Estimates, from a fitted model

Using Na3ScCl6? Its ML-estimated band gap is 5.0 eV.

Using Co2Sn3P4O16? Its ML-estimated highest phonon frequency is 1245 cm⁻¹.

Using SnSb5O8F? Its ML-estimated mean atomic volume is 16.41 Å³.

Using MgZn2SbAs? Its ML-estimated thermal conductivity κ is 1.75 W/(m K).

Using Er2Yb2Lu2Ge6O21? Its ML-estimated thermal conductivity κ is 4.54 W/(m K).

Using Cs2Li2ZrSe4? Its ML-estimated mean atomic volume is 31.7 Å³.

Using RbTbSiS4? Its ML-estimated mean atomic volume is 25.5 Å³.

Using Cs0.2Tl1.8Se3O9? Its ML-estimated thermal conductivity κ is 0.87 W/(m K).

Using Zn1.15Sn0.85N2? Its ML-estimated electron affinity is 3.49 eV.

Using Y3GaS? Its ML-estimated Debye temperature is 292 kelvin.

Using BaCrOsAs2? Its ML-estimated Debye temperature is 264 kelvin.

Using Sc2Te3O12? Its ML-estimated thermal conductivity κ is 6.0 W/(m K).

Using Re3Se6.3S0.7Br7? Its ML-estimated band gap is 1.6 eV.

Using NiPHO4? Its ML-estimated optical refractive index is 1.72.

Using CsHg4Ga5Te12? Its ML-estimated band gap is 1.2 eV.

Using NaGaS2? Its ML-estimated band gap is 4.1 eV.